Learned estimates of DFT results for real and hypothetical materials.

[ML-r2SCAN meta-GGA] In25Al3Mg7Pr24Ca6 (P4/mmm, no. 123): plasma frequency = 1.9 eV
[ML-r2SCAN meta-GGA] Ni6Cu3Fe2Mg6 (P-3m1, no. 164): plasma frequency = 4.1 eV